Rough figures, taken from calculations and perturbed at random

approximate HSE06 run on hafnon, HfSiO4, N-on-O substitution next to the Y_Hf substitutional defect (remark: the host may rearrange around N_O–Y_Hf(+1)) finished: binding energy (positive if they attract) (N_O(+2) + Y_Hf(-1) → N_O–Y_Hf(+1)) = 0.82 eV
approximate HSE06 run on litharge-type SnO, vacancy left by a missing O atom with the Y-on-Sn substitution as its nearest neighbour (remark: Y_Sn–v_O(+3) has rearranged away from the named sites; Y_Sn–v_O(+1) has rearranged away from the named sites) finished: +3/+1 level relative to the VBM = -0.12 eV
approximate HSE06 run on bulk 2H-WSe2, N on Se's site next to Ta on W's site finished: defect-pair binding energy for N_Se(0) + Ta_W(-1) + h⁺ → N_Se–Ta_W(0) = -0.01 eV
approximate HSE06 run on InGaZnO4 (P2/m), N occupying one O site and a single O vacancy on neighbouring sites, an ordered alloy finished: thermodynamic charge transition level (+2/+1) from the valence band = 0.42 eV
approximate HSE06 run on wurtzite GaN (P63mc), Sc at a site normally held by Ga paired with Be occupying one Ga site at nearest-neighbour distance finished: binding energy (positive if they attract) (Fermi level at the conduction band's bottom) = 0.07 eV
approximate HSE06 run on HfO2 (Pca21), Ta occupying one Hf site directly beside N at a site normally held by O (remark: some electrons of N_O–Ta_Hf(-6) may be the host's own; N_O–Ta_Hf(-6) may not be converged; some electrons of N_O–Ta_Hf(-8) may be the host's own; N_O–Ta_Hf(-8) may not be converged) finished: depth of the -6/-8 level below the CBM = 0.08 eV
approximate HSE06 run on Ga2O3, Cl(i) in charge state +1, β-phase finished: diffusion barrier (along [0 1 0]) = 0.09 eV
approximate HSE06 run on monoclinic ZrO2 (P21/c), complex of a nitrogen atom occupying an oxygen site and a tantalum atom occupying a zirconium site finished: charge-neutral pair binding energy = 3.42 eV